A machine-learned model estimated all of the following values to approximate the stated functional; they are not calculations or measurements. Some random noise has been added.

System: an Au_{i}-Fe_{i} pair in 3C-SiC (No. 216); functional: ML-predicted HSE06; pairing energy for neutral defects (> 0 is attractive): about 2.13 eV.
The ML-predicted HSE06 prediction for the binding energy (positive if they attract) (between neutral defects) of Cu on B's site next to interstitial Ag in cubic BAs (F-43m) is 2.47 eV.
For a defect pair of a Mn dopant on a Zn site and a Se-site vacancy in cubic SeZn, the ML-predicted HSE06 binding energy (positive if they attract) (between neutral defects) is 0.8 eV.
ML-predicted HSE06 puts the binding energy for neutral defects (energy released on pairing) for interstitial Cl next to interstitial Co in wurtzite BeO (P63mc) at about 4.77 eV.
With the ML-predicted HSE06 functional, the binding energy (positive if they attract) (between neutral defects) for the nickel–sodium complex (Ni_Be–Na_i) in bromellite (BeO) works out to 1.8 eV.
Checked the ML-predicted HSE06 E<sub>bind</sub> for neutral defects (positive = bound) for the vacancy-fluorine pair (VSc–FO) in cubic Sc<sub>2</sub>O<sub>3</sub> and got about 4.45 eV.
With ML-predicted HSE06, the association energy (> 0 is attractive) for neutral defects for Re on C's site next to Zn on C's site in C (Fd-3m) is 1.6 eV.
Our ML-predicted HSE06 estimate of the binding energy (positive if they attract) (between neutral defects) for Bi on N's site next to F on N's site in h-BN (P63/mmc) is 2.2 eV.
If you need the neutral-state binding energy for a defect pair in WS2 monolayer with a single La atom replacing W next to Ta on the W sublattice, ML-predicted HSE06 gives about 0.50 eV.
The ML-predicted HSE06 prediction for the Eb (> 0 is attractive) for neutral pair from neutral constituents of Bi on Hf's site next to interstitial Cu in HfZrO4 (Pc, an ordered alloy) is about 1.4 eV.
The ML-predicted HSE06 value of the association energy (neutral defects, isolated defects minus complex) for the v_Zn-Fe_Zn complex in zincblende zinc monosulfide (F-43m) is about 3.37 eV.
We consider the complex formed by a Bi atom occupying an O lattice site and a W atom occupying a Ce lattice site in ceria (CeO2) (Fm-3m), for which the ML-predicted HSE06 complex binding energy (positive = bound) for neutral defects is 1.6 eV.
At the ML-predicted HSE06 level, the binding energy (positive if they attract) (between neutral defects) for Mn<sub>i</sub>-Si<sub>Se</sub> in ZnSe is 3.6 eV.
For substitutional tantalum on the gallium site neighboring substitutional silver on the gallium site (TaGa–AgGa) in GaN, ML-predicted HSE06 gives the binding energy Eb (positive means attraction) for neutral pair from neutral constituents as 3.5 eV.
